Provenance: each value below was estimated by a machine-learned model emulating the named method, and none was calculated or measured. Some random noise has been added.

The ML-r2SCAN+rVV10 work of adhesion (energy per area to part the interface into relaxed surfaces, leaving the impurity where the energy is lower) for a layer of Cu(001) on a substrate of ZrO2-ended BaZrO3(001) (cubic perovskite structure) with C impurities at 5.7e14 cm⁻² sandwiched between them (remark: this method failed a lab check: a work of adhesion's change between two substrates) is about 1.0 J/m2.
ML-r2SCAN predicts the work of separation (relaxed, with the impurity staying on whichever surface gives the lower energy) for the Fe(110)/Sn-ended 211 MAX-type Zr2SnC(0001) stack with an amount of N equivalent to 0.79 ML between the layers (remark: not checked against measurements) to be about 0.3 J/m2.
If ML-r2SCAN+rVV10 is used for Au(111) on RuO2(110) (rutile structure) with Mn at 9.4 atoms per nm² between them (remark: this method has passed no lab check, and failed one on pairs that react), the resulting work of separation after relaxation is 2.42 J/m2.
Estimated separation energy per unit area (after relaxation, impurity kept on the side that minimizes the energy) for TiN(001) on VB(111) (CrB structure) with F at 1/4 monolayer coverage between them (remark: this method has passed no lab check, and failed one on pairs that react) (ML-r2SCAN+rVV10): 1.2 J/m².
Method: ML-r2SCAN; property: relaxed work of separation; structure: Ta(110) deposited over an amount of F equivalent to 0.89 ML on rhombohedral trifluoride-type AlF3(11-20) (remark: not checked against measurements); value: about 0.3 J/m2.
The ML-r2SCAN number for the work of adhesion (energy per area to part the interface into relaxed surfaces, leaving the impurity where the energy is lower) of the interface between Au(111) and lithium niobate-type LiTaO3(10-10) containing 0.45 ML of Mg (remark: not checked against measurements) is 1.0 J/m².
Evaluating the work of separation for Au(111)/rock salt-type BaO(001) with 9.4 F atoms per square nanometre between film and substrate (remark: this method failed a lab check: a work of adhesion's change between two substrates) with ML-r2SCAN+rVV10 gives 1.12 J/m².
If you need the relaxed separation work for the Fe(110)/ZnF2(110) (rutile structure) junction incorporating C at an areal density of 9.7 nm^-2 (remark: this method failed a lab check: a work of adhesion's change between two substrates), ML-r2SCAN+rVV10 gives 1.4 J/m2.
With ML-r2SCAN, the relaxed separation work (lower of the values for leaving the impurity on the film or on the substrate) for Ni(111) deposited over 11.6 S atoms per square nanometre on AlF3(11-20) (rhombohedral trifluoride structure) (remark: not checked against measurements) is about 0.01 J/m².
ML-r2SCAN puts the relaxed film-substrate work of separation for FeSi-type CoSi(110) covered first with N at 2.5 atoms per nm² and then with Au(111) (remark: not checked against measurements) at 1.5 J/m².
The work of separation after relaxation obtained with ML-r2SCAN for the Mo(110)/HfO2(100) (polar orthorhombic hafnia structure) junction incorporating an amount of F equivalent to 0.82 ML (remark: not checked against measurements) is about 0.8 J/m².
The predicted relaxed film-substrate work of separation for Sb(0001)/MnP-type NiSi(011) with 6.0e14 atoms/cm² of H between film and substrate (remark: not checked against measurements), using ML-r2SCAN, is 0.1 J/m².
For the NiAl(110)/Y-ended aluminium diboride-type YB2(11-21) interface after the addition of Ti impurities at 1.2e15 cm⁻² (remark: not checked against measurements), ML-r2SCAN gives the interfacial work of separation as 2.8 J/m².
We report the ML-r2SCAN+rVV10 relaxed work of separation (cost per unit area of detaching the film, with the impurity on the more favourable face) for Pd(111) on polar orthorhombic hafnia-type ZrO2(110) with 0.55 ML of N between them (remark: this method failed a lab check: a work of adhesion's change between two substrates) as 0.7 J/m2.
For V(110) on spinel-type MgAl2O4(001) with O at 11.5 atoms per nm² trapped beneath the film (remark: not checked against measurements), ML-r2SCAN gives the work of adhesion (energy per area to part the interface into relaxed surfaces, leaving the impurity where the energy is lower) as about 0.4 J/m².
Note on Re(0001) bonded to tetragonal zirconia-type HfO2(101) with P at an areal density of 11.1 nm^-2 in between (remark: this method failed a lab check: a work of adhesion's change between two substrates): relaxed separation work with ML-r2SCAN+rVV10 is 1.0 J/m².
Within ML-r2SCAN+rVV10, the relaxed separation work for the Sb(0001)/W2C(111) (ζ-Fe2N structure) junction incorporating C at 7.5 atoms per nm² (remark: this method has passed no lab check, and failed one on pairs that react) comes to about 0.7 J/m2.
